Surrogate-model predictions

Compound & Space group & System & Method & Remark & Result \\
\hline
HfO2 & Pca21 & one B atom in place of a host Hf atom immediately neighbouring Li substituting for Hf & ML-estimated HSE06 & shallow levels aren't counted & position of the 0/-1 level above the VBM 1.28 eV \\
β-Ga2O3 & - & P replacing a Ga atom next to a Se_O substitution & ML-HSE06 & shallow levels aren't counted & +4/+2 level relative to the VBM 0.82 eV \\